Surrogate-model predictions

[ML-r2SCAN] zinc-blende GaP, N in interstitial configuration with charge +2: energy barrier for diffusion (excluding formation) = 1.54 eV
[ML-predicted HSE06] zinc-blende GaAs (space group F-43m), P on As's site next to Se on As's site: binding energy (attraction positive) for P_As(0) + Se_As(+1) → P_As–Se_As(+1) = -0.01 eV
[ML-HSE06] wurtzite GaN, La on Ga's site next to P on N's site (remark: shallow levels aren't counted): +4/+2 thermodynamic level below the CBM = 2.99 eV
[ML-HSE06] beta-Si3N4, Ga on N's site next to Si on N's site: binding energy of the pair in charge state -2 = 0.62 eV
[ML-predicted r2SCAN] Sc2O3, interstitial Co atoms [+2], bixbyite: migration barrier = 1.69 eV
[surrogate HSE06] zinc-blende ZnS (space group F-43m), nearest-neighbour configuration of one Cr atom in an interstitial position and Zr at a site normally held by Zn: binding energy (positive if they attract) (Fermi level at the valence band's top) = -1.49 eV
[surrogate HSE06] wurtzite ZnO, substitutional Ta on the Zn site and the Fe_i defect on neighbouring sites: energy gain upon Ta_Zn(+3) + Fe_i(+1) → Ta_Zn–Fe_i(+4) = -1.52 eV
[ML-estimated HSE06] monoclinic ZrO2 (space group P21/c), Cu at an interstitial site immediately neighbouring a single Mg atom replacing Zr (remark: shallow levels aren't counted): -1/-3 level, VBM-referenced = 5.02 eV
[estimated r2SCAN] silicon, mobile interstitial In, q = +3: migration enthalpy = 1.17 eV
[surrogate HSE06] bixbyite In2O3, O vacancy immediately neighbouring the C-on-In substitution (remark: shallow levels aren't counted): transition level above valence band (+3/+1) = 2.37 eV
[estimated HSE06] C (space group Fd-3m), O_i defect as a nearest neighbour of Ge substituting for C: stabilization energy of the pair in Ge_C(0) + O_i(0) + h⁺ → Ge_C–O_i(+1) = 0.27 eV
[ML-predicted r2SCAN] AlN, Co_int in charge state +2, wurtzite: migration enthalpy = 1.63 eV
[estimated HSE06] monoclinic HfO2, Mn interstitial and Si substituting for Hf on neighbouring sites: binding energy, neutral complex from neutral partners = 1.29 eV
[estimated HSE06] orthorhombic Si2N2O, nearest-neighbor pair of a vacant O site and As in place of one N atom (remark: shallow levels aren't counted): CBM-referenced depth of ε(-1/-2) = 0.89 eV
[ML-HSE06] rock-salt MgO, Al at a site normally held by Mg adjacent to La occupying one Mg site: equilibrium binding energy at mid-gap = -0.34 eV
[estimated HSE06] cubic BN, nearest-neighbor pair of an extra, interstitial Cl atom and a B vacancy (remark: shallow levels aren't counted): transition level above valence band (-1/-2) = 3.02 eV